Surrogate-model predictions

[surrogate hybrid DFT (HSE06)] α-CaF₂, interstitial manganese atom paired with gallium on the calcium site (Mnᵢ–Ga_Ca) (remark: shallow levels aren't counted): (+4/+3) level relative to the valence band maximum = 2.31 eV